# ML estimates (not simulated directly)

ordered In0.5Ga4.5Sn (space group No. 123) | ML-r²SCAN | highest plasma frequency ω_p in any direction: 9.5 eV
Y2Rh7In (space group P-4m2) | ML-r²SCAN | highest plasma frequency ω_p in any direction: 3.8 eV
InMg2Ni9 (space group No. 123) | ML-r²SCAN | highest plasma frequency ω_p in any direction: 4.5 eV
Ba2AlSiGe (space group C2/m) | ML-r²SCAN | highest plasma frequency ω_p in any direction: 3.2 eV
Au2ScSi (space group No. 123) | ML-r²SCAN | highest plasma frequency ω_p in any direction: 5.8 eV
ScCo2BN (space group Cmcm) | ML-r²SCAN | highest plasma frequency ω_p in any direction: 3.2 eV
Se2TiZr6 (space group No. 189) | ML-r²SCAN | highest plasma frequency ω_p in any direction: 2.0 eV
COs2SiTh (space group No. 63) | ML-r²SCAN | highest plasma frequency ω_p in any direction: 3.8 eV